Estimates, from a fitted model

Columns: ML-estimated shear modulus [GPa]; ML-estimated Young's modulus E [gigapascals]; ML-estimated highest optical mode frequency [cm⁻¹]
Na2Zn3V2O10Ag2 | 26.8 72 859
Co2SnC (P63/mmc) | 79 207 689
Al2Mn3Si3 | 89 224 465
Ta0.528Al0.8Co6.32W0.352 intermetallic | 90 242 346
titanium tungsten carbide Ti0.3W0.7C (Fm-3m) | 218 511 733
strontium niobium oxide Sr3Nb2O8 | 38.2 100 878
hafnium chromium sulfide Hf2CrS | 72 187 397
Ti6Pd7Al16 intermetallic | 73 190 384
CuFeGe2O6 (C2/c) | 44.9 119 861
niobium rhodium boride Nb4RhB3 | 159 399 620
Ag4FeI3O11 | 17.5 46.5 741
thallium aluminum sulfide Tl3AlS6 | 10.4 27.0 520
Ti3Si0.58Ge0.42C2 | 135 320 682
RbPtF3 (Pm-3m) | 21.2 54 420
europium strontium iron silicide Eu0.05Sr0.95FeSi | 29.2 71 363
Fe0.943S0.08O0.92 | 54 144 556
manganese vanadium carbide MnV2C | 111 277 656
Y2AlFe2 intermetallic (Immm) | 37.7 100 307
zirconium hafnium boride Zr0.98Hf0.02B2 | 236 519 784
Ti4Cr6Fe3Si7C3 | 122 306 603
gallium germanide Ga0.96Ge0.04 | 27.7 74 228
AlSe0.6S0.4Cl3O2 | 7.3 18.6 1155
LaCrMo | 26.9 73 276
tin iron fluoride Sn2FeF6 | 14.8 36.0 515